Estimates from a network trained on simulations for possibly hypothetical materials

AuIn₂ on InP(110) was studied in ML-r2SCAN, where its interface energy E_int equals 0.74 J/m².

Within ML-r2SCAN+rVV10, Sr₂YbAsCl₃ (P4/mmm) is found to have a m_h* of 22.1 m_e.

Se on S's site in Ge3Ir2S3 (R-3) (in the growth that favours it most) was studied in ML-r2SCAN with HSE06 band edges (remark: further charges may be stable), where its formation energy (E_F = E_g/2) equals 0.00 eV.

Within ML-r2SCAN+rVV10, ZrNi₄As₂ (P4₂/mnm) is found to have a bulk modulus of 196 GPa.

Within ML-r2SCAN, GeSFCl (Pna21) is found to have a shear elastic modulus of 4.41 GPa.

Within ML-r2SCAN+rVV10, monoclinic Cu₆Sn₅(100) grown on cubic Cu(110) (remark: this method failed a lab check) is found to have an interface separation energy of 2.66 J/m².

The (010) facet of MgGa₂SiN₄ (Pc) was studied in ML-r2SCAN, where its VBM depth below vacuum equals 5.18 eV.

Within ML-r2SCAN, Sc₃Cu₂Au (P3̄m1) is found to have a resistivity ρ at 300 K of 30.2 μΩ cm.

Zn20FeAg7Pd3 (Cc) was studied in ML-r2SCAN, where its bulk modulus equals 106 GPa.

FeCoPdPt (Pmmm) was studied in ML-r2SCAN, where its plasma energy ħω_p equals 6.04 eV.

Within ML-HSE06, LuSbPo₂O₇ (Imm2) is found to have an estimated electronic band gap of 2.49 eV.

Within ML-r2SCAN+rVV10, glassy Al₁₉.₂Te₁₁.₃Lu₇.₂O₆₂.₃ (remark: a learned potential made the glass) is found to have a Young modulus of 92 GPa.